Learned estimates of DFT results for possibly hypothetical materials (not first-principles results):

- largely disordered Sr3Nb on amorphous HfSiO4: ML-DFT-r2SCAN (remark: a learned potential made the glass; this method failed a lab check) effective gate work function φm,eff 3.59 eV
- La₄H₁₂OsRh₃ (#221), (100) facet: ML-DFT-r2SCAN E_surf 1.01 J m-2
- Nb3O7F (I-4): ML-DFT-r2SCAN hole effective mass 3.13 m_e
- Al5NP4 (Cmc21): ML-DFT-HSE06 estimated band gap Eg 2.31 eV
- Ti₂Al₅Cu₄IrPd₂ (#115): ML-DFT-r2SCAN estimated band gap Eg 0.00 eV
- Ta₁₂C₇N (#146): ML-DFT-r2SCAN formation energy -0.72 eV/atom
- amorphous Ge53Mg42Ba5 oxide: ML-r2SCAN+rVV10 (remark: a learned potential made the glass) density 4.12 g cm⁻³
- Si0.375Ge0.625/InP on GaAs(110): ML-HSE06+SOC (remark: this method failed a lab check) valence band offset ΔEv (positive if lower in InP) 0.51 eV
- Na3LiAl4Te8 (P-4), Li migration by the interstitial mechanism, charge: 1, path: the easiest: ML-HSE06 on a learned potential's paths Em 0.29 eV
- CaBeB₂O₅ (#174): ML-DFT-r2SCAN ion-clamped dielectric constant 2.80
- ordered Ac₃SiTe₁.₅Se₀.₅ (#12), (100) facet: ML-r2SCAN+rVV10 workfunction 2.84 eV
- Li5BiTe (P63/mmc): ML-r2SCAN+rVV10 isotopically pure average lattice thermal conductivity at 300 K (r2SCAN, BTE) 2.32 W/m·K
- LaYGe₂O₇ (#74): ML-PBEsol+U ion-clamped dielectric constant 4.60
- RuAl(110) on LiCl(110) (rock salt structure): ML-r2SCAN+rVV10 with HSE06 band edges ΦBn 3.60 eV
- BaBiO(BO₃) (#62): ML-DFT-r2SCAN average linear thermal expansion coefficient at 300 K 15.6 ×10⁻⁶ K⁻¹
- Rb3PdO2 (Pnnm): ML-r2SCAN+rVV10 electron effective mass m* 17.8 m_e
- amorphous S84Y8La8 oxynitride with 21% N: ML-DFT-r2SCAN (remark: a learned potential made the glass) energy of formation per atom -1.98 eV/atom
- Lu₂WO₆(100) (P2/c) deposited on B₆O(0001) (R3̄m): ML-r2SCAN+rVV10 with HSE06 band edges valence band offset ΔEv (positive if lower in B₆O) -2.07 eV
- Na₂CdF₄ (#14), (100) facet, from the bulk band edges: ML-DFT-HSE06 VBM depth below vacuum 8.25 eV
- KNa4H5 (C2/m): ML-DFT-HSE06 ion-clamped dielectric constant 2.63
- Tl3As11 (Pbcn): ML-DFT-r2SCAN r2SCAN high-frequency relative permittivity 13.2
- InGaP (In fraction 0.125)/In₀.₁₂₅Al₀.₈₁₂₅Ga₀.₀₆₂₅P heterostructure on a (001) GaAs substrate: ML-HSE06+SOC (remark: this method failed a lab check) valence band offset ΔEv (positive if lower in In₀.₁₂₅Al₀.₈₁₂₅Ga₀.₀₆₂₅P) 0.48 eV
- Y2C on GaN(0001): ML-r2SCAN with HSE06 band edges (remark: this method failed a lab check) ΦBn 0.87 eV
- Zn2CuSi2NiGe2 (Pbam): ML-DFT-r2SCAN bulk elastic modulus 103 GPa